Estimates for ideal, clean interfaces

## film of Hf(10-11) on Y4C5(010)
ML-estimated r2SCAN+rVV10 results
ideal work of separation (W_sep): 3.89 J/m²

## C2/m NbAs2(20-1) on Pbam Ti9Se2(010)
ML-estimated r2SCAN+rVV10 results
ideal work of separation (W_sep): 2.44 J/m²